According to ML-HSE06 hybrid DFT, a Ba vacancy defect (Vac_Ba) in Ba2SiS4 (barium thiosilicate) (P2_1/m) (remark: further charges may be stable) has an ε(+/0) − E_v of 0.36 eV. At the ML-HSE06 hybrid DFT level, amorphous Si84Ti16 oxynitride with 26% N (remark: a learned potential made the glass) shows a predicted band gap (tail states included) of 3.18 eV.